Rough figures, taken from calculations and perturbed at random.

This section concerns S in a void of the film (site 1, with 6 Si as neighbours) at a contact of amorphous Ti0.50Si0.50 on Si, wide sample 9, whose segregation energy relative to the bulk in approximate r²SCAN (VASP, relaxed) is -1.59 eV.
Question: For the gallium dopant replacing germanium at site 3 of atomic plane 5 (coordinated by 1 Ge and 3 Si) at the interface between Si0.5Ge0.5 and amorphous Ti0.33(Si,Ge)0.67, sample 4, what is the segregation energy relative to the bulk in approximate r²SCAN (VASP, relaxed)? Answer: -0.28 eV.
Going by approximate HSE06 (VASP, unrelaxed), the segregation energy relative to the bulk for substitutional P on Si site 1 (2 Ge and 2 Si neighbors) in layer 2 of the a-Ti0.50(Si,Ge)0.50/Si0.5Ge0.5 interface (sample 15) should be -0.8 eV.
We consider the gallium dopant replacing germanium at site 3 of atomic plane 4 (coordinated by 2 Ge and 2 Si) at the interface between Si0.5Ge0.5 and amorphous Ti0.50(Si,Ge)0.50, sample 10, for which the approximate HSE06 with spin–orbit coupling segregation energy relative to the bulk is -0.51 eV.
Evaluating the segregation energy relative to the bulk for B substituting for Si in plane 5 (site 1, 4 Si neighbors) at the a-Ti0.50Si0.50/Si interface, sample 5 with approximate r²SCAN (VASP, relaxed, cells: 2) gives about -0.8 eV.
The approximate r²SCAN (VASP, relaxed, cutoff ev: 500, datasets: semicore) prediction for the segregation energy relative to the bulk of the C dopant occupying Si site 3 in plane 1 of an amorphous Ti0.50Si0.50 contact to Si (2 Ti and 3 Si nearest neighbors, sample 4) is about -0.71 eV.
The approximate r²SCAN (VASP, relaxed) prediction for the segregation energy relative to the bulk of the gallium dopant replacing germanium at site 3 of atomic plane 5 (coordinated by 1 Ge and 3 Si) at the interface between Si0.5Ge0.5 and amorphous Ti0.33(Si,Ge)0.67, sample 4 is about -0.2 eV.
Approximate r²SCAN (Ansatz, unrelaxed, k points: 4) | the B dopant occupying Si site 1 in plane 1 of an amorphous Ti0.50Si0.50 contact to Si (1 Ti and 4 Si nearest neighbors, sample 10) | segregation energy relative to the bulk | -0.9 eV
The value we adopt for the approximate r²SCAN (VASP, unrelaxed, k points: 2) segregation energy relative to the bulk of B at film void site 1 (neighbors Ti ×3, Ge ×5) in a-Ti0.50Ge0.50/Ge contact stack sample #2 is about -0.72 eV.
Note on Ga substituting for Ge in the amorphous Ti0.50(Si,Ge)0.50 contact film on Si0.5Ge0.5 (site 15 with 6 Ti, 1 Ge and 1 Si neighbors, wide sample 3): segregation energy relative to the bulk with approximate r²SCAN (VASP, relaxed) is about 0.01 eV.
Modelling a substitutional sulfur dopant at the amorphous-Ti0.50Si0.50-on-Si contact (wide sample 2, atomic layer 1, Si site 7, neighbouring atoms: 4 Ti and 3 Si) with approximate r²SCAN (VASP, unrelaxed), one finds that the segregation energy relative to the bulk is about -1.0 eV.
If you need the segregation energy relative to the bulk for Ga for Ge in plane 3 (site 3, with 2 Ge and 2 Si as neighbours) at a contact of amorphous Ti0.50(Si,Ge)0.50 on Si0.5Ge0.5, sample 10, approximate r²SCAN (VASP, relaxed, k points: 4) gives -0.1 eV.
